ML estimates for materials that may not exist (not simulated directly).

SmCr2Te4 (space group Fd-3m) | ML-r2SCAN+rVV10 | bulk modulus 55 GPa
Ba2RhPd3Bi4 (space group P-4m2), (100) surface | ML-r2SCAN+rVV10 | work function 3.73 eV
amorphous Sr49Ti30As21 oxide | ML-r2SCAN (remark: a learned potential made the glass) | formation energy -2.97 eV/atom
LaLu3Ti4O14 (space group R32), Ti vacancy, in the growth that favours it most | ML-r2SCAN with HSE06 band edges (remark: further charges may be stable) | formation energy with Fermi level in mid gap 3.04 eV
BaZn2(AsO4)2 (space group P2_1/c, #14), Ge_As | ML-HSE06 (remark: further charges may be stable) | transition level above valence band (0/-1) 1.41 eV
Si1−xGex (x = 0.0625)/Si1−xGex (x = 0.125) heterostructure on Si(001) | ML-HSE06 + SOC (remark: this method failed a lab check) | hole barrier from the first layer into the second -0.07 eV
Rb2In(HF2)S2 (space group C222_1, #20), (100) surface | ML-r2SCAN+rVV10 | ionization potential 5.09 eV
amorphous Mg10Te63Se27 | ML-r2SCAN+rVV10 (remark: a learned potential made the glass) | density 5.25 g/cm³
Li4Pa3NbO12 (space group P2_1, #4), V_O | ML-DD-RSH-CAM (remark: further charges may be stable) | transition level above valence band (+1/0) 5.10 eV
Bi(0001) on Ta3N5(011) (pseudobrookite structure) | ML-r2SCAN+rVV10 with HSE06 band edges | electron barrier 0.05 eV
Zr(0001) on LaScO3(010) (orthorhombic perovskite structure) | ML-r2SCAN+rVV10 with HSE06 band edges | electron barrier 1.85 eV
ScN (001) covered by Pt (001) | ML-r2SCAN+rVV10 with HSE06 band edges | electron barrier 0.14 eV